These calculated values have been blurred a little, so none is exact

cubic diamond (carbon), complex formed by arsenic at a substitutional site and silicon at a substitutional site by approximate HSE06 → binding energy (positive if they attract) (As_C(+1) + Si_C(0) → As_C–Si_C(+1)) -2.05 eV
HfO2 (Pca21), La on Hf's site next to a vacancy of O by approximate HSE06 → binding energy (positive if they attract) (Fermi level at mid-gap) 1.36 eV
HfSiO4 (I41/amd), Al on Si's site next to B on Si's site by approximate HSE06 (remark: Al_Si–B_Si can rearrange into a lower defect) → binding energy (positive if they attract) (between neutral defects) 0.91 eV
4H-silicon carbide (P6<sub>3</sub>mc), complex formed by a gallium-for-silicon substitution and a nitrogen-for-carbon substitution by approximate HSE06 → binding energy (positive if they attract) (between neutral defects) 3.98 eV
hexagonal gallium nitride, complex formed by a manganese-for-gallium substitution and a silicon-for-gallium substitution by approximate HSE06 → binding energy (positive if they attract) (Fermi level at mid-gap) 0.57 eV
rutile SnO2 (P42/mnm), F on O's site next to Ga on Sn's site by approximate HSE06 → binding energy (positive if they attract) (F_O(+1) + Ga_Sn(0) → F_O–Ga_Sn(+1)) 0.44 eV
2H-MoS2 (P63/mmc), Cl on S's site next to P on S's site by approximate HSE06 → binding energy (positive if they attract) (Cl_S(+1) + P_S(-1) → Cl_S–P_S(0)) 0.49 eV
beta-gallium oxide, complex formed by an iron-for-gallium substitution and a magnesium-for-gallium substitution by approximate HSE06 → binding energy (positive if they attract) (between neutral defects) 0.46 eV
h-BN (P63/mmc), C on N's site next to a vacancy of N by approximate HSE06 (remark: C_N–v_N(0) has rearranged away from the named sites) → binding energy (positive if they attract) (between neutral defects) 3.17 eV
HfZrO4 (Pc), F on O's site next to a vacancy of Zr, an ordered alloy by approximate HSE06 (remark: F_O–v_Zr can rearrange into a lower defect; v_Zr can rearrange into a lower defect) → binding energy (positive if they attract) (Fermi level at mid-gap) 1.37 eV
monoclinic ZrO2 (P21/c), F on O's site next to Mg on Zr's site by approximate HSE06 → binding energy (positive if they attract) (between neutral defects) 3.56 eV
zinc-blende indium phosphide (F-43m), complex formed by a beryllium-for-indium substitution and phosphorus on the indium site by approximate HSE06 → binding energy (positive if they attract) (Be_In(-1) + P_In(+1) → Be_In–P_In(0)) 0.73 eV